Wherever a method is named below, the value is a machine-learned estimate of what it would give, not a calculation or measurement. Some random noise has been added.

Going by estimated HSE, the binding energy (positive if they attract) (between neutral defects) for Au_i–v_Si in β-Si3N4 (#176) should be 4.6 eV.
As for the Be-Ag pair (Be_Ce–Agᵢ) in ceria (CeO₂), the pairing energy for neutral pair from neutral constituents (positive = bound) with estimated HSE comes out at 4.3 eV.
As for the Mn_Sc-Ga_Sc associate in cubic Sc2O3 (Ia-3), the pair binding energy (neutral defects, > 0 is attractive) with estimated HSE comes out at 1.1 eV.
Entry for the carbon-tin pair ($\mathrm{C_{Y}}$–$\mathrm{Sn_{Y}}$) in cubic yttria: estimated HSE binding energy (positive if they attract) (between neutral defects) = 1.3 eV.
Question: For Mn on Ge's site next to interstitial Ru in rutile GeO2 (P42/mnm), what is the pairing energy (neutral pair from neutral constituents, positive means attraction) in estimated HSE? Answer: about 3.6 eV.
The entry for the Li_i-Ru_Sc associate in cubic Sc2O3 records the estimated HSE binding energy (positive if they attract) (between neutral defects) as 1.38 eV.
